Estimated by a model fitted to DFT

anatase TiO2 [I41/amd, No. 141], vacancy-mediated F diffusion on the O sublattice, charge state +1 | surrogate r2SCAN | migration barrier 2.29 eV
zincblende GaAs [F-43m, No. 216], S_i diffusion, charge state +2 | ML-r2SCAN | migration barrier 1.35 eV
zincblende ZnSe [F-43m, No. 216], C–Ti complex (C_Zn–Ti_Zn) | estimated HSE06 | association energy (positive = bound) for C_Zn^0 + Ti_Zn^+ → (C_Zn–Ti_Zn)^+ 0.52 eV
HfO2 [Pca21], Li on Hf's site next to interstitial H | ML-estimated HSE06 (remark: shallow levels aren't counted) | E(+/0) - E_VBM 0.93 eV
α-quartz GeO2 [P3121], S on O's site next to Sn on Ge's site | estimated HSE06 | association energy (positive = bound) for neutral defects 0.22 eV
alpha-quartz SiO2, C–Sr complex (C_Si–Sr_Si) | surrogate HSE06 (remark: shallow levels aren't counted) | E(0/-) - E_VBM 2.54 eV
c-BAs, Ga–H complex (Ga_As–H_i) | estimated HSE06 | association energy (positive = bound) for EF at midgap 1.58 eV
hafnium zirconium oxide (HfZrO4) [Pc, No. 7], F–Hf complex (F_i–Hf_i), an ordered alloy | ML-HSE06 (remark: shallow levels aren't counted) | E_CBM - E(+/0) 0.98 eV
indium gallium zinc oxide (InGaZnO4) [P2/m, No. 10], Be–W complex (Be_Zn–W_Ga), an ordered alloy | surrogate HSE06 | association energy (positive = bound) for Be_Zn^0 + W_Ga^3+ → (Be_Zn–W_Ga)^3+ 0.24 eV
hexagonal La2O3 [P-3m1], Hf on La's site next to interstitial vanadium (V, which isn't a vacancy) | ML-estimated HSE06 | association energy (positive = bound) for Hf_La^0 + vanadium_i^- → (Hf_La–vanadium_i)^- 0.94 eV
bixbyite In2O3 [Ia-3, No. 206], Mo_i diffusion, charge state +3 | estimated r2SCAN | migration barrier 1.77 eV
wurtzite ZnO [P63mc, No. 186], Co_i diffusion, charge state 0 | ML-estimated r2SCAN | migration barrier 0.45 eV
2H-WSe2, C–Ga complex (C_Se–Ga_W) | ML-HSE06 (remark: shallow levels aren't counted) | E(+/0) - E_VBM 0.1 eV
zincblende GaP, Al–Si complex (Al_Ga–Si_Ga) | ML-estimated HSE06 | association energy (positive = bound) for Al_Ga^0 + Si_Ga^+ → (Al_Ga–Si_Ga)^+ 0 eV
β-Ga2O3 [C2/m], Te on O's site next to interstitial H | ML-estimated HSE06 (remark: shallow levels aren't counted) | E(5+/3+) - E_VBM 0.63 eV
h-BN, Ca–Cl complex (Ca_B–Cl_N) | surrogate HSE06 | association energy (positive = bound) for neutral defects 4.5 eV
diamond-cubic Ge [Fd-3m, No. 227], vacancy-mediated Cr diffusion on the Ge sublattice, charge state 0 | ML-estimated HSE06 | migration barrier 1.14 eV
TiC [Fm-3m], S migration by the vacancy mechanism, rock-salt, on C's site, paired with a vacancy of C | ML-predicted r2SCAN | migration barrier 4.24 eV
C [Fd-3m], S migration by the interstitial mechanism, diamond-cubic, charge +2 | ML-estimated r2SCAN | migration barrier 4 eV
α-SnO, Fe–Y complex (Fe_Sn–Y_Sn) | ML-estimated HSE06 (remark: shallow levels aren't counted) | E(2+/+) - E_VBM 0.12 eV
monoclinic ZrO2 [P21/c], Se on O's site next to W on Zr's site | ML-predicted HSE06 (remark: shallow levels aren't counted) | E(2-/3-) - E_VBM 5.21 eV
wurtzite AlN, In–Mn complex (In_Al–Mn_Al) | estimated HSE06 | association energy (positive = bound) for In_Al^0 + Mn_Al^0 → (In_Al–Mn_Al)^0 0.07 eV
ordered zincblende SiGe [F-43m, No. 216], O_i diffusion, charge state -2 | ML-r2SCAN | migration barrier 1.75 eV
B1 MgO, C–N complex (C_Mg–N_O) | ML-predicted HSE06 | association energy (positive = bound) for EF at midgap 3.42 eV
Si2N2O [Cmc21, No. 36], Cu–vacancy complex (Cu_Si–Va_O) | surrogate HSE06 | association energy (positive = bound) for Cu_Si^2- + Va_O^0 → (Cu_Si–Va_O)^2- 2.17 eV
LiTaO3 [R3c], vanadium migration by the interstitial mechanism, rhombohedral, charge +5 | estimated HSE06 | migration barrier 3.02 eV
wurtzite GaN [P63mc], As on Ga's site next to Ni on Ga's site | ML-estimated HSE06 (remark: shallow levels aren't counted) | E(+/-) - E_VBM 2.86 eV
4H-SiC [P63mc, No. 186], Cl–Ga complex (Cl_C–Ga_C) | ML-estimated HSE06 | association energy (positive = bound) for Cl_C^2+ + Ga_C^- → (Cl_C–Ga_C)^+ 1.09 eV
wurtzite BeO [P63mc], Hf on Be's site next to interstitial Li | estimated HSE06 (remark: shallow levels aren't counted) | E_CBM - E(-/3-) 0.35 eV
zincblende CdTe [F-43m, No. 216], P_i diffusion, charge state +5 | estimated r2SCAN | migration barrier 1.72 eV
ZrSiO4 [I41/amd, No. 141], Mg–Na complex (Mg_Zr–Na_Si) | ML-HSE06 | association energy (positive = bound) for Mg_Zr^2- + Na_Si^3- → (Mg_Zr–Na_Si)^5- -1.73 eV
diamond cubic Si [Fd-3m], Pd on Si's site next to interstitial Cu | ML-HSE06 (remark: shallow levels aren't counted) | E(+/0) - E_VBM 0.48 eV